All values below are estimates from a machine-learned model of what the named method would give, not calculations or measurements. Some random noise has been added.

Note on the Pt interstitial at the interface of Si(111) with an overlayer of Sc₂Pt (remark: an idealized interface): segregation energy with ML-estimated r2SCAN is -1.1 eV.
With the ML-estimated r2SCAN functional, the best-site segregation energy for an interface between Na (bcc) and SiGe(100) containing the N_Si substitutional defect (remark: an idealized interface) works out to about -1.0 eV.
In the case of Ni₃Ge on Ge(100) with the Sb_Ge substitutional defect at the interface (remark: an idealized interface), the best-site segregation energy (interface minus semiconductor interior) from ML-estimated r2SCAN is about -1.04 eV.
Going by ML-estimated r2SCAN, the segregation energy (final minus initial energy as the dopant leaves the semiconductor interior for the best interface site) for substitutional Sb at the Ge(111) face beneath a layer of PdSi (remark: an idealized interface) should be -1.03 eV.
For S occupying one Si site sitting between the YSi (CrB type) film and the SiGe(100) surface (remark: an idealized interface), the solute segregation energy (energy with the dopant at its preferred interface site less that with it in the semiconductor) at the ML-estimated r2SCAN level of theory is -4.4 eV.
For a single Mg atom replacing Si placed at the BaSi₆-on-Si(100) interface (remark: an idealized interface), the ML-estimated r2SCAN energy of segregation (dopant at the optimal interface site minus dopant in the semiconductor) is -2.5 eV.
Next is B at a site normally held by Si at the plane of contact between TaRh₃ and Si(110) (remark: an idealized interface), where ML-estimated r2SCAN puts the energy of segregation (dopant at the optimal interface site minus dopant in the semiconductor) at about -0.99 eV.
The ML-estimated r2SCAN data give the dopant segregation energy (best interface site relative to the semiconductor interior, negative if the interface is preferred) for substitutional Si at the interface between Sc₅Pb₃ and Ge(100) (remark: an idealized interface) as 0.20 eV.
